Q: What does ML-r2SCAN meta-GGA give for Ti3W2 (C2/m)?
A: The E_f is 0.02 eV atom⁻¹.

Q: What does ML-r²SCAN+rVV10 with HSE06 band edges give for R-3m CdCN2(11-20) on I41/amd TiO2(112)?
A: The band offset VBM(CdCN₂) − VBM(TiO₂) is 1.82 eV.

Q: What does ML-r²SCAN+rVV10 give for Ba9Sr3Co8O24 (Pm)?
A: The modulus of rigidity is 41.8 GPa.

Q: What does ML-r2SCAN meta-GGA give for amorphous Ga89Hf11 oxide (remark: a learned potential made the glass)?
A: The low-frequency dielectric constant is 12.1.

Task: estimate the ML model of a dielectric-dependent hybrid+SOC result for CaSnO₃/BiScO₃, (001) orientation, at the in-plane lattice constant of PbSnO₃ (remark: this method failed a lab check).
Answer: band offset VBM(CaSnO₃) − VBM(BiScO₃) -1.43 eV

Task: estimate the ML-r²SCAN+rVV10 result for the interchange of one Sb atom and one Au atom in RuAuSb₆ (#12) (charge: 0).
Answer: close anti-site pair energy 1.54 eV

Q: What does ML-r²SCAN with HSE06's shift give for a-MgWGeOx (Mg:W:Ge = 53:31:16) (remark: a learned potential made the glass; this method failed a lab check)?
A: The predicted Tauc optical gap is 4.51 eV.

Q: What does ML-r2SCAN meta-GGA give for an isolated Si solute atom in face-centered cubic gold?
A: The ΔH_sol (elemental solute reference) is 0.98 eV.

Task: estimate the ML-r²SCAN+rVV10 with HSE06 band edges result for NbSe₂ (0001) on a triclinic HfZrO₄ (101) [baddeleyite (-101)] substrate (remark: this method failed a lab check).
Answer: E_c − E_F at the interface 3.63 eV

Q: What does ML-r²SCAN+U give for Mn₃Fe₂HF₉ (#4)?
A: The predicted VBM–CBM gap is 2.67 eV.

Task: estimate the ML-r2SCAN meta-GGA result for CaLaAg₄ (#216).
Answer: plasma frequency ω_p 3.98 eV

Q: What does ML-r2SCAN meta-GGA give for TiNi₅Si(001) (#123)?
A: The surface energy γ is 2.31 J/m^2.